We used a machine-learned model to estimate what the named method would give for every value below; these are not calculations or measurements. Some random noise has been added.

Based on surrogate r2SCAN, the work of adhesion (energy per area to part the interface into relaxed surfaces, leaving the impurity where the energy is lower) for TiAl(101)/Ta2C(01-12) (anti-CdI2 structure) with 8.8 atoms of C per square nanometre between film and substrate (remark: not checked against measurements) is estimated at about 3.12 J/m2.
Applied to a defect pair in Ge with a substitutional H atom next to substitutional Cl, surrogate HSE06 gives the pair stabilization energy (energy saved by combining two neutral defects into a neutral complex) as about 2.19 eV.
Based on surrogate r2SCAN, the bulk-to-interface segregation energy for a single Ge atom replacing Si at the buried interface of Sb-covered Si(110) (remark: an idealized interface) is estimated at 0.4 eV.
We consider an overlayer of Co(0001) on Al-ended Ti2AlN(0001) (211 MAX structure) with 8.7e14 O atoms per square centimetre at the buried interface (remark: not checked against measurements), for which the surrogate r2SCAN work of separation (relaxed separated slabs minus the joined interface, per unit area, with the impurity on its preferred side) is about 2.48 J/m².
The table lists the surrogate r2SCAN interface segregation energy for a substitutional P atom at the boundary between Ge(001) and a film of Ca5Si3 (remark: an idealized interface) as -1.6 eV.
The surrogate HSE06 data give the defect-pair binding energy (all species neutral, positive for attraction) for Fe at an interstitial site next to one N atom in place of a host Ge atom in SiGe (F-43m) as 2.3 eV.
If surrogate HSE06 is used for zinc-blende BAs with Pt substituting for B sitting right next to an interstitial Na atom, the resulting neutral-state binding energy is 0.6 eV.
Within surrogate HSE06, the pair binding energy (neutral charge states, negative if unbound) for one O atom adsorbed on the sheet as a nearest neighbour of a single Ta adatom in monolayer MoS2 comes to 3.0 eV.
For a single vacancy paired with Pd substituting for Si at nearest-neighbour distance in Si, surrogate HSE06 gives the binding energy (drop in energy from two distant neutral defects to one neutral pair) as about 2.5 eV.
The surrogate HSE06 number for the total association energy (energy released when the vacancy and all dopants come together, all species neutral) of the Sn3CV cluster in germanium is about 2.1 eV.
